These calculated values have been blurred a little, so none is exact

Within approximate HSE06 hybrid DFT, a nearest-neighbor F_O–S_O pair in monoclinic HfO2 (remark: a level of F_O–S_O may be missing) is found to have a (3+/+) thermodynamic transition level above the valence band edge of 1.93 eV.
Within approximate HSE06 hybrid DFT, a nearest-neighbor O_N–Zn_Al pair in AlN (remark: at or just beyond a band edge in HSE06) is found to have a (0/2-) thermodynamic transition level above the valence band edge of 5.45 eV.
A C_O center in ordered Hf0.5Zr0.5O2 in Pc, #7 (ordered alloy) was studied in approximate HSE06 hybrid DFT, where its (2+/2-) thermodynamic transition level above the valence band edge equals 3.01 eV.